Properties predicted by machine learning for real and hypothetical materials.

| formula | functional | remark | energy of formation from the elements [eV/atom] |
|---|---|---|---|
| amorphous Al56Ta44 oxide | ML-r2SCAN+rVV10 | a learned potential made the glass | -3.11 |